{"compound": "(111)-oriented cubic Ru9Zn7Sb8 surface", "space_group": "Fm-3m, No. 225", "method": "ML-RPBE", "energy of hydrogen adsorption with the revised Perdew–Burke–Ernzerhof (RPBE) functional [eV]": -0.64}
{"compound": "(001)-oriented ThMn12-type DyTiFe11 surface", "space_group": "Imm2, No. 44", "method": "ML-r2SCAN", "r2SCAN-calculated adsorption energy E_ads for OH [eV]": -1.89}
{"compound": "(110)-oriented cubic Ag3MoTe4 surface", "space_group": "P-43m, No. 215", "method": "ML-RPBE", "energy of nitrogen adsorption with the revised Perdew–Burke–Ernzerhof (RPBE) functional [eV]": 1.18}
{"compound": "(100)-oriented orthorhombic Hf3Ta12Si4P surface", "space_group": "Amm2, No. 38", "method": "ML-RPBE", "energy of hydrogen adsorption with the revised Perdew–Burke–Ernzerhof (RPBE) functional [eV]": -1.05}